Calculated results with some random noise added

We ran approximate HSE06 on a Ca–Mg defect pair (Ca$_\text{Al}$–Mg$_\text{Al}$) in sapphire (alumina) (remark: the host may rearrange around Ca_Al–Mg_Al(+1)) and found that its E$_b$ ((Ca$_\text{Al}$–Mg$_\text{Al}$) (q = +1) from Ca$_\text{Al}$ (q = +1) + Mg$_\text{Al}$ (q = 0), positive if bound) is 1.15 eV.